{"compound": "LiGeSi3As4", "space_group": "C2/m", "system": "interstitial As", "method": "ML-HSE06", "remark": "further charges may be stable", "transition level above valence band (0/-1) [eV]": 0.81}
{"compound": "amorphous Ge25Ga38Ag7Te30", "method": "ML-r²SCAN+rVV10", "remark": "a learned potential made the glass", "density [g/cm³]": 5.70}
{"compound": "a-Hf0.54Si0.35Sr0.11O1.422N0.312", "method": "ML-r²SCAN+rVV10", "remark": "a learned potential made the glass", "Young's modulus [GPa]": 114}
{"compound": "(10-14) KSbTe2 surface", "space_group": "R-3m", "method": "ML-r²SCAN+rVV10", "ionization potential [eV]": 4.49}